Estimates, from a fitted model

ML-estimated heat conductivity [W/(m K)]
Cd₀.₇₆Be₀.₂₄Se, 2.5
Nb2Fe3AgPd2O14, 2.9
PtNiSb, 21
NdAg₀.₀₈₄₈Cu₀.₉₇₅₂As₂, 14
In1 Sb1 Zr1, 15
Ag3 Sb1 Se4, 0.43
orthorhombic SnSe₀.₈O₀.₂ (Pnma), 1.0
Cd5 Ge6 Si1 Y6, 4.8
Ge2 Se7 Sr3, 0.9
Gd₀.₇Tm₀.₃N, 5.5
As11 Na3, 1.4
SrCS3, 1.0
orthorhombic Y₀.₀₃Sc₀.₉₇LaO₃ (Pnma), 4.1
Eu2 Ge2 O7, 4.4
Cu2 S2 Sr1, 1.6